## Th2Mg (space group I4/mcm), (2 1 1) face
ML-BEEF-vdW, on RPBE's structures results
adsorption energy of H by BEEF-vdW: -0.69 eV

## Ti11S2 (space group P-1), (1 0 0) face
ML-RPBE results
adsorption energy of H by RPBE: -1.13 eV